Approximate values from a learned model for materials that may not exist (not calculations).

With ML-r2SCAN+rVV10 with HSE06 band edges, we obtain for the RuGa<sub>2</sub> (001) [Fddd]/LaCuO<sub>2</sub> (01-12) [R-3m] heterojunction a valence band lineup (RuGa<sub>2</sub> measured from LaCuO<sub>2</sub>) of 2.38 eV. Calculations on the LiI (100) [Fm-3m]/BaTiO<sub>3</sub> (100) [Amm2] heterojunction with ML-r2SCAN+rVV10 with HSE06 band edges yield a valence band lineup (LiI measured from BaTiO<sub>3</sub>) of 2.26 eV. Calculations on the Ca<sub>3</sub>PN (110) [Pm-3m]/Mg<sub>2</sub>Si (111) [Fm-3m] heterojunction with ML-r2SCAN+rVV10 with HSE06 band edges yield a valence band lineup (Ca<sub>3</sub>PN measured from Mg<sub>2</sub>Si) of -0.19 eV. Calculations on the Sr<sub>4</sub>P<sub>2</sub>O (101) [I4/mmm]/BaCu<sub>2</sub>S<sub>2</sub> (001) [Pnma] heterojunction with ML-r2SCAN+rVV10 with HSE06 band edges yield a valence band lineup (Sr<sub>4</sub>P<sub>2</sub>O measured from BaCu<sub>2</sub>S<sub>2</sub>) of 0.11 eV. With ML-r2SCAN+rVV10 with HSE06 band edges, we obtain for the Nb<sub>2</sub>O<sub>5</sub> (100) [C2/c]/BaO (100) [Fm-3m] heterojunction a valence band lineup (Nb<sub>2</sub>O<sub>5</sub> measured from BaO) of -1.35 eV. Calculations on Pca21 CoAsS(010) on F-43m ZnSe(110) with ML-r2SCAN+rVV10 with HSE06 band edges yield a valence band lineup (CoAsS measured from ZnSe) of 0.08 eV. Calculations on R3m InSe(0001) on F-43m SiGe(110) with ML-r2SCAN+rVV10 with HSE06 band edges yield a valence band lineup (InSe measured from SiGe) of -0.50 eV. With ML-r2SCAN+rVV10 with HSE06 band edges, we obtain for the Sb<sub>2</sub>Te<sub>3</sub> (0001) [R-3m]/K<sub>3</sub>As (0001) [P6<sub>3</sub>/mmc] heterojunction a valence band lineup (Sb<sub>2</sub>Te<sub>3</sub> measured from K<sub>3</sub>As) of -0.14 eV. Calculations on the V<sub>2</sub>MoO<sub>8</sub> (100) [Cmm2]/SrS (100) [Fm-3m] heterojunction with ML-r2SCAN+rVV10 with HSE06 band edges yield a valence band lineup (V<sub>2</sub>MoO<sub>8</sub> measured from SrS) of -1.28 eV. With ML-r2SCAN+rVV10 with HSE06 band edges, we obtain for the ZrO<sub>2</sub> (100) [Pca2<sub>1</sub>]/ScAlN<sub>2</sub> (010) [Pmc2<sub>1</sub>] [wurtzite (10-10)] heterojunction a valence band lineup (ZrO<sub>2</sub> measured from ScAlN<sub>2</sub>) of -2.14 eV. Calculations on the BaS (100) [Fm-3m]/MgO (100) [Fm-3m] heterojunction with ML-r2SCAN+rVV10 with HSE06 band edges yield a valence band lineup (BaS measured from MgO) of 1.21 eV. With ML-r2SCAN+rVV10 with HSE06 band edges, we obtain for P42/nmc HgI2(001) on F-43m BAs(110), fit 2 a valence band lineup (HgI<sub>2</sub> measured from BAs) of -0.88 eV.